Estimates, from a fitted model

Columns: ML-estimated linear coefficient of thermal expansion [10⁻⁶ K⁻¹]; ML-estimated bulk modulus K [GPa]; ML-estimated volume per atom [Å³]
nickel palladium fluoride NiPdF6 is 16.2 41.7 11.8
Ir0.8645Br0.0455Se2 is 10.1 102 19.6
Yb2C2O7 is 9.4 112 11.5
beryllium telluride Be13Te (Fm-3c, No. 226) is 9.9 112 9.7
NdV4P5O24 is 8.9 54 12.9
Hf0.95Zr0.05Se2 is 13.1 35.9 25
Mn-Mg compound MnMg13 is 23.8 40.7 22
rubidium zinc fluoride Rb2ZnF4 is 21.6 42.9 17.0
Ba2GeO4 is 14.2 74 17.0
Zr2SLu (P6_3/mmc, No. 194) is 9.4 102 21
Co-Ru compound Co3Ru (Pnma, No. 62) is 10.2 205 11.8
Hf-Zr-Fe compound Hf0.64Zr0.36Fe2 is 9.7 158 14.5
CaGeN2 is 7.2 126 13.2
B2SO6 is 21.5 37.5 10.4
Bi-Sn compound Bi0.99Sn0.01 is 13.6 34.1 35
zirconium iron silicide ZrFe4Si3 is 10.5 192 12.5
thallium holmium selenide TlHoSe2 is 15.1 42.8 28
lanthanum chromium iron oxide La2CrFeO6 is 9.8 171 12.0
FeGe1.7475P0.5825 is 13.0 138 14.4
vanadium gallium oxide V3GaO9 is 7.5 44.9 14.2
Gd-Cu compound Gd2Cu is 16.4 46.0 26
Mn-Fe compound MnFe is 12.5 136 12.0
barium thulium iridium oxide BaTm2Ir3O10 is 7.8 167 12.5
CuAs4O11 is 8.9 58 12.3
zirconium oxide Zr2O is 8.6 164 15.8
Zr2CN is 7.0 240 12.4
niobium germanide Nb3.84Ge0.16 is 7.9 183 17.9
V4N6O is 7.6 178 10.4
P0.96Ge0.04 (R-3m) is 12.6 30.0 21
Na0.94Mn0.8Co0.2O2 is 13.8 114 10.6
barium gallium oxide BaGa2O4 (Fd-3m, No. 227) is 8.3 86 15.6
SrNi0.25Cu0.75As2O7 is 8.9 64 13.4